Machine-learning estimates, not calculations

{"compound": "4H-SiC", "system": "vacancy-mediated Zn diffusion on the Si sublattice, charge state -1", "method": "ML-predicted r2SCAN", "migration barrier [eV]": 3.73}